Estimates, from a fitted model

# ML-estimated band gap [eV]; ML-estimated melting temperature [kelvin]; ML-estimated total thermal conductivity [W/(cm K)]; ML-estimated volume per atom [Å³]
CsPb0.32Sn0.68Br3: 1.9 775 0.0037 39.4
Na2Mg(SnTe3)2: 1.1 782 0.0058 33.6
RbLi3GeO4: 5.6 1294 0.018 12.45
Ba0.8Zn0.2S: 3.3 1757 0.013 28.4
Ge0.06Mn0.94S: 2.7 1603 0.029 19.13
Sn0.93In0.07S: 1.1 1010 0.010 24.8
Ga1.95Cu0.12Se2.88: 2.0 1263 0.021 24.4
Cs2PbI6: 1.7 774 0.0033 45.8
Na6Sc2Ta2SeS10: 2.0 1309 0.010 21.2
Sr1.84Ca0.16CuO3: 1.5 1957 0.024 14.42
Sc(LiSe)3: 2.1 1382 0.022 19.78
Be0.9Mg0.1Ag2SiSe4: 2.7 1108 0.0048 22.2
SrYbClO2: 4.0 2023 0.032 17.85
Ti0.79Ga0.21S2: 0.67 1331 0.019 19.19
Eu2Ge6S11 (R-3c): 2.0 1109 0.013 22.8
Al2Bi2H2Cl8O3: 3.8 590 0.0075 21.5
Fe0.04Co0.96O: 2.8 1790 0.09 9.71
RbHgInTe3: 1.5 847 0.0042 36.3
Ca1.9Ba0.1Ge3O8: 4.9 1690 0.046 11.74
EuIn2GeTe6 (R3): 0.9 959 0.0059 33.3
CsCoZnSe3 (Cmcm): 1.3 1116 0.010 28.1
CsLi0.42W1.58O6: 3.7 1107 0.013 15.74
Sn0.2Te0.4Eu0.6Se0.8: 1.0 1394 0.008 29.0
VK(ClO4)2: 3.2 488 0.014 15.23